Rough figures, taken from calculations and perturbed at random.

Result for the titanium-fluorine pair (Ti_{Hf}–Fᵢ) in monoclinic HfO₂ (remark: Ti_Hf–F_i can rearrange into a lower defect; F_i can rearrange into a lower defect), approximate DFT-HSE06 level, pairing energy (n-type limit, EF = Ec, positive means attraction): about -0.11 eV.
The approximate DFT-HSE06 data give the energy barrier for three-dimensional migration for calcium hopping between interstitial positions in cubic Si (Fd3̄m, cubic, diamond-cubic, charge state +2) as about 1.76 eV.
For the tin-potassium pair (Sn_{Si}–Kᵢ) in α-quartz SiO₂ (P3₂21, trigonal) (remark: the host may rearrange around Sn_Si–K_i(-1)), we find the approximate DFT-r2SCAN (1−/1+) defect level above the top of the valence band to be 3.24 eV.
Entry for phosphorus hopping between interstitial positions in cubic AlAs (F4̄3m, cubic, zinc-blende, charge state +1): approximate DFT-r2SCAN energy barrier for three-dimensional migration = 0.33 eV.
Approximate DFT-r2SCAN predicts the dopant energy in bulk Si relative to bulk Si₀.₇₅Ge₀.₂₅ for the Si-on-Si₀.₇₅Ge₀.₂₅(001) heterojunction with Sb incorporated on an interfacial Ge or Si lattice site (1.66×10¹⁴ per cm²) (remark: the alloy is an ordered stand-in) to be -0.1 eV.
[approximate dielectric-dependent hybrid+SOC] The ΔEv (β-AlGaO₃ relative to β-Al₀.₂₅Ga₁.₇₅O₃) for β-AlGaO₃/β-(Al₀.₁₂₅Ga₀.₈₇₅)₂O₃, pseudomorphic on β-Ga₂O₃(001) (remark: this method failed a lab check: barrier for holes) is -0.03 eV.
The approximate HSE06+SOC prediction for the ΔEv (GaAs₀.₃₇₅Sb₀.₆₂₅ relative to In₀.₇₅Ga₀.₂₅As) of GaAs0.375Sb0.625/In0.75Ga0.25As on InP0.875Sb0.125(001) is about 0.32 eV.
Property: (1+/3+) defect level above the top of the valence band; system: the carbon-gallium pair (C_{O}–Ga_{Si}) in α-quartz SiO₂ (P3₂21, trigonal) (remark: C_O–Ga_Si(+3) can rearrange into a lower defect; C_O–Ga_Si(+3) may not be converged; C_O–Ga_Si(+1) has rearranged away from the named sites; C_O–Ga_Si can rearrange into a lower defect; the host may rearrange around C_O–Ga_Si(+3)); approximate DFT-r2SCAN value: 1.06 eV.
Using approximate DFT-HSE06, we find that the (3−/1−) defect level below the bottom of the conduction band for the sulfur-nitrogen pair (S_{O}–Nᵢ) in monoclinic HfO₂ (remark: S_O–N_i(-1) can rearrange into a lower defect; S_O–N_i(-3) may not be converged; S_O–N_i can rearrange into a lower defect; a level of S_O–N_i may be missing) is 2.0 eV.
Approximate r²SCAN+rVV10 with HSE06 band edges | single-layer ZrNCl supported on Pd(111) (remark: this method failed a lab check: a barrier's change between two contacts, against spectra) | electron injection barrier | about 0.06 eV
For the lanthanum-nitrogen pair (La_{Zr}–N_{O}) in m-ZrO₂, the metastable (1+/2+) defect level below the bottom of the conduction band at the approximate DFT-HSE06 level of theory is 3.46 eV.
For a system consisting of the lithium-sulfur pair (Li_{Ga}–S_{N}) in wurtzite GaN, the approximate DFT-r2SCAN relative energy of the most stable configuration found at 3.74 Å separation (q = -1, closest pair set to zero) is about 0.74 eV.
Modelling a germanium vacancy in zinc-blende SiGe (an ordered alloy) (remark: v_Ge(0) can rearrange into a lower defect; v_Ge(-1) can rearrange into a lower defect) with approximate DFT-r2SCAN, one finds that the (1−/0) defect level above the top of the valence band is about 1.08 eV.
With the approximate DFT-HSE06 functional, the pairing energy (neutral defects, positive means attraction) for the aluminum-sulfur pair (Al_{Si}–S_{O}) in alpha-quartz SiO₂ (P3₂21, trigonal) works out to 2.19 eV.
Approximate DFT-r2SCAN puts the ΔE vs. main interface site (As site, GaAs atomic layer 1) for substitutional Te on the As site at the Al₀.₅Ga₀.₅As/GaAs(001) interface (1.56×10¹⁴ per cm²) at 0.02 eV.
Within approximate DFT-r2SCAN, the (2−/1−) defect level above the top of the valence band for B vacancy in h-BN (P63/mmc) (remark: v_B can rearrange into a lower defect) comes to about 2.9 eV.
